Estimates, from a fitted model

Columns: ML-estimated shear modulus [GPa]; ML-estimated heat of formation [eV/atom]; ML-estimated Young's modulus [gigapascals]; ML-estimated atomic volume [Å³]
Co$_4$Pr$_3$Ge$_4$ is 53, -0.64, 138, 18.2
Pb$_2$Ag$_3$Br$_4$Cl$_3$ is 7.7, -0.83, 20.7, 27
Ba$_3$HfF$_{10}$ is 28.9, -4.21, 73, 15.7
Eu$_3$Na$_2$Sn$_{1.6}$Zr$_{0.4}$Se$_8$ is 15.9, -1.47, 40.4, 28
EuHf2SiB12 is 139, -0.55, 321, 10.0
MnF4 is 18.2, -2.33, 42.2, 12.4
Al2Cu3Si3O12 is 88, -2.55, 231, 9.6
cubic Mo$_{0.04}$Ta$_{0.96}$ [No. 229] is 72, -0.03, 190, 18.0
EuAlNi4C13 is 46.1, 0.10, 116, 12.3
Ni$_5$Mg is 69, -0.12, 183, 12.2
Ti2AlC0.35N0.65 is 122, -1.06, 291, 13.2
LiNaO is 41.5, -1.74, 100, 11.0
rhombohedral SN$_6$ [No. 166] is 6.8, 0.75, 17.2, 14.6
La$_2$CsH$_3$S$_5$ is 14.3, -1.46, 36.3, 23
TaDySr$_2$O$_6$ is 78, -3.48, 195, 14.2
Ir$_7$Ni is 179, 0.02, 447, 13.9
Ni$_2$LaRuAs$_2$ is 54, -0.72, 144, 16.6
SnCl$_4$ is 4.60, -1.07, 11.8, 32
Mg$_2$SiC$_2$ is 72, -0.11, 178, 12.2
Cd$_3$In$_{0.398}$Al$_{0.597}$Bi$_{0.995}$Te$_{0.01}$ is 13.2, -0.02, 37.1, 25
Bi$_2$Dy$_2$SrO$_7$ is 43.4, -2.63, 110, 15.7
Si$_2$Rh is 49.0, -0.50, 135, 14.7
La$_{0.17}$Ce$_{0.83}$Co$_2$P$_2$ is 88, -1.03, 221, 14.9
Ni$_9$AlGe$_2$ is 85, -0.34, 230, 11.4
Mn0.95Zn0.05F2 is 30.8, -2.94, 79, 13.0
DyNiAs2 is 48.9, -0.93, 126, 18.0
BaHo3Cr3C5 is 64, -0.44, 159, 14.9
YNi$_3$B$_{0.07}$C$_{0.93}$ is 65, -0.42, 172, 12.6
cubic Ca$_{0.98}$Y$_{0.02}$O [No. 225] is 79, -3.31, 188, 13.9